amorphous Co38Fe41B21 by ML-r²SCAN (remark: a learned potential made the glass; the modulus is about 15% above a fully relaxed glass's) → elastic modulus (E) 182 GPa
non-crystalline Si0.45Ga0.29In0.26O1.725 by ML-r²SCAN+rVV10 (remark: a learned potential made the glass) → elastic modulus (E) 82 GPa